Surrogate-model predictions

We ran ML-estimated hybrid DFT (HSE06) on Be on In's site next to Cl on O's site in bixbyite In2O3 (space group Ia-3) and found that its binding energy (positive if they attract) (between neutral defects) is 2.83 eV.
We ran ML-hybrid DFT (HSE06) on Cr at an interstitial site complexed with S at the Sb position (Cr<sub>i</sub>–S<sub>Sb</sub>) in zinc-blende GaSb (space group F-43m) and found that its binding energy (positive if they attract) (S_Sb(-1) + Cr_i(0) → S_Sb–Cr_i(-1)) is 0.79 eV.
When Cl at an interstitial site complexed with Y at the Ga position (Cl<sub>i</sub>–Y<sub>Ga</sub>) in zinc-blende GaAs is calculated with ML-hybrid DFT (HSE06), the binding energy (positive if they attract) (Y_Ga(0) + Cl_i(+1) → Y_Ga–Cl_i(+1)) is 0.38 eV.
When Mn at the Al position complexed with Ga at the Al position (Mn<sub>Al</sub>–Ga<sub>Al</sub>) in wurtzite AlN is calculated with surrogate hybrid DFT (HSE06), the binding energy (positive if they attract) (Ga_Al(0) + Mn_Al(+1) → Ga_Al–Mn_Al(+1)) is 0.02 eV.
We ran ML-estimated hybrid DFT (HSE06) on F at an interstitial site complexed with As at the O position (F<sub>i</sub>–As<sub>O</sub>) in monoclinic HfO<sub>2</sub> and found that its binding energy (positive if they attract) (Fermi level at mid-gap) is 0.75 eV.
We ran surrogate hybrid DFT (HSE06) on F at an interstitial site complexed with Ge at the B position (F<sub>i</sub>–Ge<sub>B</sub>) in h-BN and found that its binding energy (positive if they attract) (Fermi level at the valence band's top) is -0.51 eV.
When vanadium at the C position complexed with P at the C position in 4H-SiC is calculated with ML-hybrid DFT (HSE06), the binding energy (positive if they attract) (P_C(+1) + vanadium_C(+1) → P_C–vanadium_C(+2)) is -0.29 eV.
We ran estimated hybrid DFT (HSE06) on H at an interstitial site complexed with Ta at the Ti position (H<sub>i</sub>–Ta<sub>Ti</sub>) in rutile TiO<sub>2</sub> and found that its binding energy (positive if they attract) (Ta_Ti(+1) + H_i(+1) → Ta_Ti–H_i(+2)) is -0.06 eV.
When Na at an interstitial site complexed with Mo at the La position (Na<sub>i</sub>–Mo<sub>La</sub>) in A-La<sub>2</sub>O<sub>3</sub> is calculated with ML-predicted hybrid DFT (HSE06), the binding energy (positive if they attract) (Mo_La(-1) + Na_i(+1) → Mo_La–Na_i(0)) is 0.51 eV.
When Cd on Ga's site next to La on Ga's site in wurtzite GaN (space group P63mc) is calculated with ML-estimated hybrid DFT (HSE06), the binding energy (positive if they attract) (Cd_Ga(-1) + La_Ga(0) → Cd_Ga–La_Ga(-1)) is 0.03 eV.
We ran ML-estimated hybrid DFT (HSE06) on an O vacancy complexed with Cd at the Si position (V<sub>O</sub>–Cd<sub>Si</sub>) in sinoite (Si<sub>2</sub>N<sub>2</sub>O) and found that its binding energy (positive if they attract) (Cd_Si(0) + v_O(0) → Cd_Si–v_O(0)) is 4.22 eV.
We ran ML-hybrid DFT (HSE06) on Sn at the Ge position complexed with In at the Si position (Sn<sub>Ge</sub>–In<sub>Si</sub>) in zinc-blende SiGe (an ordered alloy) and found that its binding energy (positive if they attract) (Fermi level at the valence band's top) is -0.08 eV.
We ran surrogate hybrid DFT (HSE06) on Na at the Ga position complexed with Ba at the Ga position (Na<sub>Ga</sub>–Ba<sub>Ga</sub>) in monoclinic Ga<sub>2</sub>O<sub>3</sub> and found that its binding energy (positive if they attract) (between neutral defects) is 1.5 eV.
We ran estimated hybrid DFT (HSE06) on Li at an interstitial site complexed with H at an interstitial site (Li<sub>i</sub>–H<sub>i</sub>) in α-quartz SiO<sub>2</sub> and found that its binding energy (positive if they attract) (H_i(-1) + Li_i(+1) → H_i–Li_i(0)) is 1.91 eV.
When C on Al's site next to Sc on Al's site in alpha-Al2O3 (space group R-3c) is calculated with surrogate hybrid DFT (HSE06), the binding energy (positive if they attract) (C_Al(-3) + Sc_Al(-2) → C_Al–Sc_Al(-5)) is 2.81 eV.
When Mn at an interstitial site complexed with Mn at the Zn position (Mn<sub>i</sub>–Mn<sub>Zn</sub>) in zinc-blende ZnTe is calculated with estimated hybrid DFT (HSE06), the binding energy (positive if they attract) (Mn_Zn(-1) + Mn_i(0) → Mn_Zn–Mn_i(-1)) is 0.56 eV.